ML-DD-RSH-CAM predicts that a F atom occupying a S lattice site in S3 Ti1 (#11) (remark: further charges may be stable) has a transition level above valence band (+1/0) of 0.98 eV.